Estimates, from a fitted model

Columns: ML-estimated highest phonon frequency [THz]; ML-estimated bulk modulus [GPa]; ML-estimated coefficient of thermal conductivity [W/(m K)]
Nd9Mg4Nb5O30 is 23 148 1.66
Rb2CuGe (Cmcm, no. 63) is 8.5 14.3 1.28
La2Mn3O9 is 21 145 2.86
TaCrMoO7 is 30 81 2.91
VFeWO7 is 30 80 2.44
Rh3Te8 is 6.5 83 9.5
As1.164Ni0.03P0.776Se2.94 is 13 17.5 1.16
RuSiO4 is 29 158 12.7